ML-r2SCAN predicts that cubic Fe2Pd4Zn3 (Ia-3, #206) has a SOC-corrected cohesive energy of 3.66 eV/atom.
ML-r2SCAN predicts that monoclinic CuHf2Si2 (C2/m, #12) has a root-mean-square Fermi velocity of 4.44 ×10⁵ m/s.
ML-r2SCAN predicts that triclinic Ag6Mg5Sn2V (P1, #1) has a visible transmittance T_vis at a film thickness of 10 nm of 17.8 %.
ML-r2SCAN gives trigonal AgCuF6Sn (P-31c, #163) a root-mean-square Fermi velocity of 1.10 ×10⁵ m/s.
ML-r2SCAN+U shifted to the HSE06 gap predicts that SrIn2(GeO4)2 (R-3) has a birefringence at a wavelength of 589 nm of 0.031.
ML-r2SCAN predicts that orthorhombic Ge2MgO5 (Pbam, #55) has a Debye temperature from the first moment of the phonon density of states of 820 K.
ML-r2SCAN+U predicts that triclinic F8OV2 (P-1, #2) (absolute temperature 300 K) has a lattice thermal conductivity along the c axis of 1.41 W m⁻¹ K⁻¹.
ML-r2SCAN shifted to the HSE06 gap with spin–orbit coupling predicts that rhombohedral CsF2I (R-3m, #166) has a refractive index n (λ → ∞) of 1.590.